Estimates, from a fitted model

# ML-estimated dielectric constant; ML-estimated Debye temperature Θ_D [K]; ML-estimated enthalpy of formation ΔH_f [eV/atom]; ML-estimated bandgap [eV]
Sr1.9Ba0.1HoTaCe0.018O6.036 (Fm-3m), 27.7 427 -3.50 4.63
AlGeO5Sm, 11.6 521 -3.09 5.62
NdCo7O12, 16.7 578 -1.57 0.64
Ba2Y0.85Lu0.15NbCe0.016O6.032 (Fm-3m), 44.2 450 -3.43 3.81
NdAlGe2O7, 10.5 475 -2.77 5.33
Ni0.4Mg0.6O, 9.9 745 -2.36 3.91
Ca4NdBr3O10 (Cm), 9.3 328 -2.01 4.50
K0.9Na0.1CoF3, 6.9 434 -2.67 4.58
CoMnO2, 14.8 468 -1.67 3.00
Be0.2Mg0.8O, 9.8 928 -3.11 7.81
Ti0.7Sn0.3PbO3, 408 304 -2.25 3.61
Sc2H8W2C2O15, 7.0 331 -1.85 4.25
ZnV2Se6, 21.5 205 -0.68 0.38
MnV2SeO7 (P-1), 10.8 377 -2.02 1.94
Ba2YNbCe0.0022Pr0.0138O6.032, 42.9 455 -3.43 3.81
Sr5Ta3.39Nb0.61O15 (P-3m1), 34.1 387 -3.31 4.20
YCu3O6H6Si0.06Cl2.94, 7.1 366 -1.40 2.84
MgTi2As2O10, 11.8 538 -2.42 3.24
SrGeAs2O8, 9.2 420 -1.99 4.70
Br0.05I0.95Tl, 24.6 111 -0.66 2.65
CaSr(SiO3)2, 8.5 538 -3.41 7.29
CeMn3Sr4S12, 15.1 283 -1.62 1.48
Be0.59Mg0.41O (Fm-3m), 9.4 1029 -3.12 8.93
Y1.8In0.2O3 (Ia-3), 12.2 481 -3.73 5.30